Calculated results with some random noise added

{"formula": "Hf0.5Zr0.5O2 in hafnia's polar orthorhombic form, with Hf and Zr in alternate (001) planes", "case": "F on O's site next to Ti on Hf's site", "xc": "approximate HSE06", "ε(+1/0) referenced to the valence band edge [eV]": 2.89}
{"formula": "alpha-Al2O3", "sg": "R-3c", "case": "complex of C at a site normally held by O and Zn substituting for Al at nearest-neighbour separation", "xc": "approximate HSE06", "thermodynamic charge transition level (+1/-1) from the valence band [eV]": 3.08}
{"formula": "monoclinic ZrO2", "sg": "P21/c", "case": "Mg occupying one Zr site and N on the O sublattice on neighbouring sites", "xc": "approximate HSE06", "remark": "Mg_Zr–N_O(+5) has rearranged away from the named sites; Mg_Zr–N_O(+5) may not be converged", "position of the +5/+3 level above the VBM [eV]": 1.39}
{"formula": "wurtzite GaN", "sg": "P63mc", "case": "1NN complex of the S-on-N substitution with the N interstitial", "xc": "approximate HSE06", "remark": "S_N–N_i(+4) has rearranged away from the named sites; S_N–N_i(+4) may not be converged; the host may rearrange around S_N–N_i(+2)", "+4/+2 thermodynamic level (from VBM) [eV]": -0.15}
{"formula": "monoclinic HfO2", "sg": "P21/c", "case": "Mg-on-Hf substitution and Mg occupying one Hf site side by side", "xc": "approximate HSE06", "remark": "the host may rearrange around Mg_Hf–Mg_Hf(-1)", "thermodynamic -1/-2 level above the valence band [eV]": 1.14}
{"formula": "2H-AlN", "case": "Li on Al's site next to Zn on Al's site", "xc": "approximate HSE06", "0/-1 charge-state transition energy above the VBM [eV]": 0.67}
{"formula": "diamond cubic Si", "sg": "Fd-3m", "case": "Pt_Si substitutional defect and S occupying one Si site on neighbouring sites", "xc": "approximate HSE06", "thermodynamic charge transition level (+1/0) from the valence band [eV]": 0.45}
{"formula": "4H-SiC", "case": "silicon vacancy beside fluorine in place of one carbon atom", "xc": "approximate HSE06", "energy of the -2/-3 transition above the valence band top [eV]": 3.11}